Machine-learning estimates for known or invented materials (not simulated directly):

We ran ML-DFT (PBEsol) on a (010)-oriented surface of intermetallic Cr4Cu3Au (space group C2/m, #12) and found that its E_vac − EF is 4.7 eV.
We ran ML-r2SCAN meta-GGA on a (001)-oriented surface of copper silicide Cu3Si (space group Pmm2, #25) and found that its E_vac − EF is 4.7 eV.
When a (100)-oriented surface of intermetallic Ca2Pt2Sn (space group C2/c, #15) is calculated with ML-r2SCAN meta-GGA, the E_vac − EF is 3.1 eV.
We ran ML-r2SCAN meta-GGA on the (21-32) surface of BaZn5 (space group P6/mmm) and found that its E_vac − EF is 3.1 eV.
When a (110)-oriented surface of intermetallic CoAu (space group P4/mmm, #123) is calculated with ML-r2SCAN meta-GGA, the E_vac − EF is 4.8 eV.
When the (10-11) surface of SeFe3Pt2 (space group P6/mmm) is calculated with ML-r2SCAN meta-GGA, the E_vac − EF is 4.6 eV.
We ran ML-r2SCAN meta-GGA on a (11-20)-oriented surface of zirconium oxide Zr6O (space group P-31m, #162) and found that its E_vac − EF is 3.5 eV.
We ran ML-r2SCAN meta-GGA on a (001)-oriented surface of Mg2Ni3AgRh2Pb4 (space group P4/nmm, #129) and found that its E_vac − EF is 4.0 eV.